Estimated by a model fitted to DFT

[ML-predicted HSE06] corundum (Al2O3), O vacancy in the first coordination shell of Cu at an interstitial site: neutral binding energy = 2.91 eV
[ML-HSE06] rutile GeO2 in P42/mnm, Cd on Ge's site next to Si on O's site (remark: shallow levels aren't counted): location of ε(-1/-2) above the valence band edge = 3.16 eV
[surrogate HSE06] ferroelectric orthorhombic HfO2, C on O's site next to interstitial Cr (remark: shallow levels aren't counted): (+4/+2) level measured from the valence band maximum = 2.5 eV
[ML-HSE06] 4H-SiC in P63mc, Mn on C's site next to interstitial H: binding energy for Mn_C(+1) + H_i(-1) → Mn_C–H_i(0) = 1.76 eV
[ML-predicted HSE06] tetragonal ZrO2, +3 state of mobile interstitial Mo: energy barrier for diffusion (excluding formation) = 2.45 eV
[estimated HSE06] bixbyite In2O3, one Sn atom in place of a host In atom in the first coordination shell of one Ga atom in place of a host O atom: binding energy, neutral complex from neutral partners = 1.24 eV
[ML-predicted HSE06] wurtzite AlN in P63mc, complex of As in place of one N atom and a Sc_Al substitution (remark: shallow levels aren't counted): energy of the +1/0 transition below the conduction band bottom = 4.14 eV
[ML-HSE06] HfZrO4 in Pc, Al on Hf's site next to interstitial Be, an ordered alloy: pair binding energy at total charge +2 = 0.74 eV